Approximate values from a learned model (not simulated directly)

We ran ML-DFT (r2SCAN) on Ba3Ir on amorphous Al2O3 with 7 O/nm² between them (remark: a learned potential made the glass) and found that its W_sep (unrelaxed) is 2.2 J m⁻². When crystalline TcW on amorphous Al2O3 with 2 O/nm² between them is calculated with ML-DFT (r2SCAN) (remark: a learned potential made the glass), the W_sep (unrelaxed) is 2.2 J m⁻². When crystalline V3WN4 on amorphous ZrO2 is calculated with ML-DFT (r2SCAN) (remark: a learned potential made the glass), the W_sep (unrelaxed) is 2.1 J m⁻². We ran ML-DFT (r2SCAN) on FeIr on amorphous HfO2 (remark: a learned potential made the glass) and found that its W_sep (unrelaxed) is 2.2 J m⁻². We ran ML-DFT (r2SCAN) on Lu3Al on top of a-ZrO2 (remark: a learned potential made the glass) and found that its W_sep (unrelaxed) is 4.6 J m⁻². When Ni3Sc on top of a-Al2O3 is calculated with ML-DFT (r2SCAN) (remark: a learned potential made the glass), the W_sep (unrelaxed) is 2.6 J m⁻². When Cu3Mo on top of a-ZrO2 is calculated with ML-DFT (r2SCAN) (remark: a learned potential made the glass), the W_sep (unrelaxed) is 1.4 J m⁻². We ran ML-DFT (r2SCAN) on W3Ta on top of a-HfO2 (remark: a learned potential made the glass) and found that its W_sep (unrelaxed) is 3.2 J m⁻². We ran ML-DFT (r2SCAN) on Al3Ag on top of a-Al2O3 (remark: a learned potential made the glass) and found that its W_sep (unrelaxed) is 1.5 J m⁻². We ran ML-DFT (r2SCAN) on largely disordered Al3Be on amorphous ZrO2 (remark: a learned potential made the glass) and found that its W_sep (unrelaxed) is 2.4 J m⁻². We ran ML-DFT (r2SCAN) on crystalline Ga on top of a-HfO2 (remark: a learned potential made the glass) and found that its W_sep (unrelaxed) is 0.7 J m⁻². We ran ML-DFT (r2SCAN) on Zr3Sc on top of a-Al2O3 (remark: a learned potential made the glass) and found that its W_sep (unrelaxed) is 3.9 J m⁻².